Surrogate-model predictions

* 4H-carborundum, Vac$_{\mathrm{Si}}$-mediated Bi$_{\mathrm{Si}}$ diffusion, 1- charge state: ML-estimated r²SCAN migration barrier 4.16 eV
* zinc-blende ZnSe, interstitial palladium (Pd$_{\mathrm{i}}$) diffusion, 1+ charge state: ML-predicted HSE06 migration barrier 0.32 eV
* corundum aluminium oxide, interstitial chromium (Cr$_{\mathrm{i}}$) diffusion, neutral charge state: ML-r²SCAN migration barrier 3.19 eV
* zinc-blende ZnTe, interstitial gold (Au$_{\mathrm{i}}$) diffusion, 1- charge state: surrogate r²SCAN migration barrier 0.7 eV
* anatase titanium(IV) oxide, interstitial chromium (Cr$_{\mathrm{i}}$) diffusion, 2+ charge state: ML-predicted HSE06 migration barrier 1.12 eV
* monoclinic hafnium dioxide, interstitial tungsten (W$_{\mathrm{i}}$) diffusion, 6+ charge state: ML-HSE06 migration barrier 2.46 eV
* fcc copper, Vac$_{\mathrm{Cu}}$-mediated Cr$_{\mathrm{Cu}}$ diffusion: ML-predicted r²SCAN migration barrier 0.79 eV
* rock-salt magnesium monoxide, interstitial manganese (Mn$_{\mathrm{i}}$) diffusion, 1+ charge state: ML-estimated r²SCAN migration barrier 0.39 eV
* hexagonal boron nitride, Vac$_{\mathrm{N}}$-mediated Br$_{\mathrm{N}}$ diffusion, 3+ charge state: ML-HSE06 migration barrier 5.37 eV
* tetragonal zirconium oxide, Vac$_{\mathrm{O}}$-mediated I$_{\mathrm{O}}$ diffusion, 3+ charge state: surrogate HSE06 migration barrier 2.03 eV
* bulk 2H-tungsten(IV) sulfide, interstitial palladium (Pd$_{\mathrm{i}}$) diffusion, 1+ charge state: ML-predicted r²SCAN migration barrier 0.71 eV
* cuprite dicopper oxide, interstitial boron (B$_{\mathrm{i}}$) diffusion, 1- charge state: surrogate HSE06 migration barrier 1.31 eV
* wurtzite aluminium nitride, Vac$_{\mathrm{N}}$-mediated S$_{\mathrm{N}}$ diffusion, neutral charge state: estimated r²SCAN migration barrier 5.1 eV
* zinc-blende aluminium arsenide, interstitial sulfur (S$_{\mathrm{i}}$) diffusion, neutral charge state: ML-r²SCAN migration barrier 1.09 eV
* rhombohedral yttrium oxide fluoride, interstitial titanium (Ti$_{\mathrm{i}}$) diffusion, 1+ charge state: ML-HSE06 migration barrier 1.9 eV
* bixbyite indium sesquioxide, interstitial silicon (Si$_{\mathrm{i}}$) diffusion, neutral charge state: ML-estimated r²SCAN migration barrier 1.63 eV
* zinc-blende boron monoarsenide, interstitial gold (Au$_{\mathrm{i}}$) diffusion, 1- charge state: ML-predicted HSE06 migration barrier 1.31 eV
* garnet Y$_3$Al$_5$O$_{12}$, interstitial tantalum (Ta$_{\mathrm{i}}$) diffusion, 2+ charge state: estimated HSE06 migration barrier 1.18 eV
* GaP (F-43m), Ca migration by the vacancy mechanism, zinc-blende, on Ga's site, paired with a vacancy of Ga, charge -4: ML-estimated r²SCAN migration barrier 2.25 eV
* bixbyite yttrium(III) oxide, interstitial sulfur (S$_{\mathrm{i}}$) diffusion, 2+ charge state: ML-estimated r²SCAN migration barrier 1.58 eV
* rhombohedral lithium metatantalate, interstitial cobalt (Co$_{\mathrm{i}}$) diffusion, 1+ charge state: ML-r²SCAN migration barrier 1.18 eV
* zinc-blende ZnS, interstitial ruthenium (Ru$_{\mathrm{i}}$) diffusion, 2+ charge state: ML-predicted r²SCAN migration barrier 1.27 eV
* rutile tin(IV) oxide, interstitial carbon (C$_{\mathrm{i}}$) diffusion, neutral charge state: ML-predicted r²SCAN migration barrier 1.69 eV
* rutile germanium oxide, interstitial tungsten (W$_{\mathrm{i}}$) diffusion, 1+ charge state: estimated HSE06 migration barrier 1.79 eV